Neither calculated nor measured, every value below is a machine-learned model's estimate of what the named method would find. Some random noise has been added.

ML-HSE06 pair dissociation energy (energy needed to split the neutral pair into isolated neutral defects) for Mo occupying one Zn site and Zr on the Zn sublattice in adjacent positions in the zinc-blende ZnTe lattice: 1.35 eV.
Evaluating the interfacial segregation energy (energy at the preferred interface site, taking the semiconductor interior as zero) for the Ru_i defect at the boundary between Si(111) and a film of Ir (fcc) (remark: an idealized interface) with ML-r2SCAN gives -1.56 eV.
The ML-r2SCAN value of the solute segregation energy (energy with the dopant at its preferred interface site less that with it in the semiconductor) for one Si atom in place of a host Ge atom at the boundary between Ge(111) and a film of Tl (remark: an idealized interface) is 0.5 eV.
Within the ML-HSE06 approximation, the defect binding energy (pair and separate parts all uncharged, positive means bound) for the nearest-neighbour configuration of one Y atom in place of a host Zn atom and S occupying one Se site in zinc-blende ZnSe takes the value 1.2 eV.
If you need the best-site segregation energy (interface minus semiconductor interior) for interstitial Au at an interface site in the ZrNi3/Si(001) stack (remark: an idealized interface), ML-r2SCAN gives about -2.25 eV.
For lithium niobate-type LiTaO3(10-10) coated with Sn(100), with an amount of B equivalent to 1/3 ML at the boundary (remark: not checked against measurements), we find the ML-r2SCAN relaxed separation work to be 0.2 J/m².
For Cr(110) on MgO(001) (rock salt structure) with H at 0.17 monolayer coverage between them (remark: this method failed a lab check: a work of adhesion's change between two substrates), we find the ML-r2SCAN+rVV10 film-substrate work of separation (including relaxation, with the impurity remaining on the surface where it is more stable) to be 0.7 J/m².
Entry for one Ru atom adsorbed on the sheet next to a single Na atom replacing Mo in monolayer MoSe2: ML-HSE06 neutral-pair binding energy (positive when the pair is more stable than its separate neutral parts) = 2.36 eV.
In this work, the relaxed film-substrate work of separation for the Fe(110)/Co-ended CoSi(111) (FeSi structure) junction incorporating a sheet density of 1.4e15 O atoms per cm² (remark: not checked against measurements) at the ML-r2SCAN level is about 1.54 J/m².
Turning to Mg on a host lattice site at the interface that Si(001) forms with amorphous Al0.6Si0.4O1.7 (remark: an idealized interface; a learned potential made the glass), the ML-r2SCAN interface segregation energy (lowest-energy interface site minus semiconductor bulk site) amounts to -2.14 eV.
Modelling the nearest-neighbour configuration of a single Y atom replacing Ge and interstitial Ru in SiGe, ordered as zinc blende (the real alloy is random) with ML-HSE06, one finds that the defect-pair binding energy (all species neutral, positive for attraction) is 2.36 eV.
We consider the 1NN complex of F occupying one O site with the B interstitial in La2O3, for which the ML-HSE06 binding energy (cost of moving the two defects far apart, all species neutral) is 0.75 eV.
